# Properties predicted by machine learning for materials that may not exist

Q: What does ML-r2SCAN give for trigonal VMnMo(01-12) surface (space group P3m1, trigonal)?
A: The surface energy is 2.70 J/m2.

Q: What does ML-HSE06 + SOC give for the junction between Al0.1875Ga0.8125N and In0.25Al0.375Ga0.375N, strained to GaN (0001) (remark: this method failed a lab check)?
A: The hole barrier from the first layer into the second is -0.16 eV.

Task: estimate the ML-BEEF-vdW, on RPBE's structures result for tetragonal CsK2CoO2(116) surface (space group I4/mmm, tetragonal).
Answer: adsorption energy of CO by BEEF-vdW -0.83 eV

Task: estimate the ML-r2SCAN+rVV10 result for amorphous Ca52S48 oxynitride with 23% N (remark: a learned potential made the glass).
Answer: Young's modulus 63 GPa

Q: What does ML-r2SCAN with hybrid band edges give for amorphous Ga0.6Ti0.4O1.7 deposited on Ga2AsSb (remark: a learned potential made the glass; this method failed a lab check)?
A: The electron barrier is 1.34 eV.

Task: estimate the ML-HSE06 result for monoclinic AgMg5S6 (space group C2/m, monoclinic).
Answer: estimated band gap 0.36 eV

Task: estimate the ML-r2SCAN on a learned potential's paths result for vacancy-mediated scandium self-diffusion in orthorhombic Sc5Ge2O2 (space group Cmce, orthorhombic) (path: the easiest).
Answer: migration barrier 1.25 eV

Task: estimate the ML-r2SCAN result for a LaSe/O-terminated diamond(111) Schottky junction.
Answer: interface energy -5.08 J/m²